Estimates, from a fitted model

# ML-estimated bulk modulus [GPa]
CoEuO3 180
Ca3MnO4 120
BaCe0.93La0.07O2.925 100
orthorhombic AsPt [Pbca] 160
TiGe 130
Ta2Zn4O9 [Pbcn] 150
BiMgPt2Zr2 130
tetragonal FeHO4Sr3 [I4/mcm] 80
Dy8Ga16In30 60
Mn2Si 150
Ba2NdO6Ta 140
Ga8Ge 60
AlSiMo 180
Al2BaO7Sm2 160
Ga2GeN6Si4 160
Fe0.3Mn0.7 120